# Properties predicted by machine learning for possibly hypothetical materials

tetragonal AgCo2Zr in P4/mmm by ML-r²SCAN -> Fermi-level density of states 0.399 per eV per atom
trigonal LaAl2Ge15Pd18 in P3m1 by ML-r²SCAN -> Fermi-level density of states 0.300 per eV per atom
orthorhombic Pd2SmYGe4 in Amm2 by ML-r²SCAN -> Fermi-level density of states 0.344 per eV per atom
monoclinic AuPtPd3Sn in P2 by ML-r²SCAN -> Fermi-level density of states 0.394 per eV per atom
tetragonal Ca2Zr2Cu4GeIrO12 in P-4m2 by ML-r²SCAN -> Fermi-level density of states 0.144 per eV per atom
tetragonal Rh4Bi8In2LaCa5Ba10 in P4/mmm by ML-r²SCAN -> Fermi-level density of states 0.240 per eV per atom
monoclinic BaCaSb6Ir2Rh12 in C2/m by ML-r²SCAN -> Fermi-level density of states 0.526 per eV per atom
trigonal AlZr4CaGeC3 in P-3m1 by ML-r²SCAN -> Fermi-level density of states 0.302 per eV per atom
orthorhombic SnMnCsS3 in Cmcm by ML-r²SCAN+rVV10 -> Fermi-level density of states 0.222 per eV per atom
orthorhombic BiIn5Ba2 in Pbam by ML-r²SCAN -> Fermi-level density of states 0.443 per eV per atom
SrRh6SiBi3 in P-6m2 by ML-r²SCAN -> Fermi-level density of states 0.392 per eV per atom
monoclinic Sc6GeS5 in C2/m by ML-r²SCAN+rVV10 -> Fermi-level density of states 0.435 per eV per atom
trigonal Pt9Ni2CuBa14 in P-3m1 by ML-r²SCAN -> Fermi-level density of states 0.348 per eV per atom
orthorhombic PtPd2Ag12Ca9 in Pnma by ML-r²SCAN -> Fermi-level density of states 0.366 per eV per atom
FRu3B2 in P6/mmm by ML-r²SCAN -> Fermi-level density of states 0.503 per eV per atom
tetragonal Zr5AsZn4 in P4/mmm by ML-r²SCAN -> Fermi-level density of states 0.464 per eV per atom
orthorhombic GaIr5Mn in Pmn21 by ML-r²SCAN -> Fermi-level density of states 0.72 per eV per atom
orthorhombic CoZrSi in Pnma by ML-r²SCAN -> Fermi-level density of states 0.465 per eV per atom
rhombohedral AlPd6Ba2As in R-3m by ML-r²SCAN -> Fermi-level density of states 0.087 per eV per atom
hexagonal TlPdCa in P-62m by ML-r²SCAN -> Fermi-level density of states 0.497 per eV per atom
orthorhombic YLa2Se4 in Cmcm by ML-r²SCAN+rVV10 -> Fermi-level density of states 0.369 per eV per atom
Tb2ZnGaCo2Sn in P-42m by ML-r²SCAN -> Fermi-level density of states 0.595 per eV per atom
rhombohedral Tl2IrRhLa6 in R-3 by ML-r²SCAN -> Fermi-level density of states 0.83 per eV per atom
monoclinic SnZnCa2 in P21/m by ML-r²SCAN -> Fermi-level density of states 0.0665 per eV per atom